monoclinic Ba2SrSnGe2S6 (P2_1) by ML-r²SCAN and r²SCAN+rVV10 => highest polar longitudinal optical phonon frequency 387 1/cm
monoclinic Rb15Re3TeO21 (Cm) by ML-r2SCAN => highest polar longitudinal optical phonon frequency 833 1/cm
hexagonal K3Sb3O6(BO3)2 (P-62m) by ML-r2SCAN => highest polar longitudinal optical phonon frequency 1390 1/cm
C12H12F4O8Ni (P1) by ML-r²SCAN+rVV10 and r²SCAN => highest polar longitudinal optical phonon frequency 3366 1/cm
triclinic Mn2InSbO6 (P-1) by ML-r²SCAN+U and HSE06 => highest polar longitudinal optical phonon frequency 720 1/cm
tetragonal Pb2SF2 (I4/mmm) by ML-r2SCAN => highest polar longitudinal optical phonon frequency 337 1/cm
rhombohedral CH2MnO3 (R-3) by ML-r²SCAN+U+rVV10 and HSE06 => highest polar longitudinal optical phonon frequency 3463 1/cm
triclinic Ca3Cr2O8 (calcium chromate(V)) (P1) by ML-r²SCAN+U and HSE06 => highest polar longitudinal optical phonon frequency 947 1/cm
orthorhombic LaF3 (lanthanum trifluoride) (P2_12_12) by ML-r2SCAN => highest polar longitudinal optical phonon frequency 472 1/cm
Ag2CdSiSe2O2 (C2) by ML-r2SCAN => highest polar longitudinal optical phonon frequency 904 1/cm
trigonal La3SmFe2Ga2O12 (P3_2) by ML-r²SCAN+U and HSE06 => highest polar longitudinal optical phonon frequency 702 1/cm
Be4As2S (P3m1) by ML-r²SCAN+rVV10 and r²SCAN => highest polar longitudinal optical phonon frequency 647 1/cm
monoclinic Sr2Si3O8 (P2/c) by ML-r2SCAN => highest polar longitudinal optical phonon frequency 1165 1/cm
tetragonal Sr2SiB2O7 (P-42_1m) by ML-r2SCAN => highest polar longitudinal optical phonon frequency 1246 1/cm
tetragonal AgBiSe2 (silver bismuth diselenide) (I-42d) by ML-r²SCAN+rVV10 and r²SCAN => highest polar longitudinal optical phonon frequency 182 1/cm
monoclinic Y3AgO6 (P2/m) by ML-r2SCAN => highest polar longitudinal optical phonon frequency 674 1/cm
K3Rb8Sm3F20 (P21/c) by ML-r2SCAN => highest polar longitudinal optical phonon frequency 429 1/cm
triclinic CsNaMg8Be2Se11 (P1) by ML-r²SCAN and r²SCAN+rVV10 => highest polar longitudinal optical phonon frequency 482 1/cm
monoclinic Ga10Co2Cu3Ag5Te10S10 (C2) by ML-r²SCAN+rVV10 and r²SCAN => highest polar longitudinal optical phonon frequency 345 1/cm
Cu2AgP9O24 (Pnma) by ML-PBEsol+U => highest polar longitudinal optical phonon frequency 1383 1/cm
orthorhombic Fr4Po4OsPd2S2 (Cmm2) by ML-r2SCAN => highest polar longitudinal optical phonon frequency 416 1/cm
orthorhombic BaScAgSe3 (Cmcm) by ML-r²SCAN+rVV10 and r²SCAN => highest polar longitudinal optical phonon frequency 251 1/cm
tetragonal Ba2Fe2OSe2Br2 (I4/mmm) by ML-r²SCAN and HSE06 => highest polar longitudinal optical phonon frequency 430 1/cm
rhombohedral MgI2 (magnesium diiodide) (R-3m) by ML-r²SCAN and r²SCAN+rVV10 => highest polar longitudinal optical phonon frequency 267 1/cm
monoclinic In2O5 (Cc) by ML-r²SCAN+rVV10 and r²SCAN => highest polar longitudinal optical phonon frequency 982 1/cm
Cs2NaAcF6 (P1) by ML-r2SCAN => highest polar longitudinal optical phonon frequency 420 1/cm
rhombohedral Fr3(CO3)F (R-3c) by ML-r2SCAN => highest polar longitudinal optical phonon frequency 1402 1/cm
tetragonal MgZnSi2P4 (I-4) by ML-r2SCAN => highest polar longitudinal optical phonon frequency 513 1/cm
monoclinic NbOC (P2_1/c) by ML-r2SCAN => highest polar longitudinal optical phonon frequency 1058 1/cm
monoclinic Na3Fe2SbO6 (C2/m) by ML-PBEsol+U => highest polar longitudinal optical phonon frequency 621 1/cm
triclinic Sr3Mn8As10Se14O24 (P1) by ML-r²SCAN+U and HSE06 => highest polar longitudinal optical phonon frequency 796 1/cm
monoclinic BaSr2CaTe4 (P2/m) by ML-r²SCAN+rVV10 and r²SCAN => highest polar longitudinal optical phonon frequency 187 1/cm